| Compound | Method | Remark | Work of separation [J/m²] |
|---|---|---|---|
| film of cubic MgAu(100) on wurtz-stannite Cu2MgSiS4(110) | ML-r2SCAN+rVV10 | this method failed a lab check | 0.8 |
| film of orthorhombic YGe3(001) on δ-Ni2Si(001), fit 3 | ML-r2SCAN+rVV10 | this method failed a lab check | 2.8 |
| film of face-centered cubic Ag(111) on hexagonal LaZn5(11-21) | ML-r2SCAN+rVV10 | this method failed a lab check | 2.1 |
| film of TaN(10-10) (P-6m2) on monoclinic Ag2SiS3(001), fit 2 | ML-r2SCAN+rVV10 | this method failed a lab check | 0.5 |
| P63/mmc Ru(10-10) on I4/mcm Mo2Ni(110) | ML-r2SCAN+rVV10 | this method failed a lab check | 6.0 |
| film of orthorhombic GeAsSe(001) on cubic NbRuSb(110) | ML-r2SCAN+rVV10 | this method failed a lab check | 1.2 |
| Cmc21 ZrGeTe4(010) on I-42d CdSiAs2(110) | ML-r2SCAN+rVV10 | this method failed a lab check | 0.3 |
| film of tetragonal MoO2(100) on rhombohedral LiPb(10-11) | ML-r2SCAN+rVV10 | this method failed a lab check | 1.6 |
| film of tetragonal BaTiO3(110) on cubic Ca3BiN(100) | ML-r2SCAN+rVV10 | this method failed a lab check | 1.3 |
| I-43d Bi4Ge3O12(100) on P63mc ZnO(10-10) | ML-r2SCAN+rVV10 | this method failed a lab check | 1.1 |
| film of tetragonal MoSi2(101) on cubic Co2MnSi(110) | ML-r2SCAN+rVV10 | this method failed a lab check | 4.0 |
| film of α-Al(100) on hexagonal WC(11-20) | ML-r2SCAN+rVV10 | this method failed a lab check | 3.9 |
| Im-3m Mo(110) on Pm-3m PbTiO3(110) | ML-r2SCAN+rVV10 | this method failed a lab check | 2.4 |
| film of spinel ZnRh2O4(110) on hexagonal YCuO2(11-22), fit 2 | ML-r2SCAN+rVV10 | this method failed a lab check | 2.6 |
| film of tetragonal Co2B(101) on monoclinic SrBi2O4(100) | ML-r2SCAN+rVV10 | this method failed a lab check | 1.1 |
| film of cubic MgSe2(100) on cubic NbC(100) | ML-r2SCAN+rVV10 | this method failed a lab check | 0.8 |